Estimated by a model fitted to DFT

{"compound": "monoclinic HfO2", "space_group": "P21/c", "system": "Nb on the Hf sublattice in the first coordination shell of a single Ag atom replacing Hf", "method": "ML-estimated HSE06", "binding energy of the neutral pair [eV]": 3.29}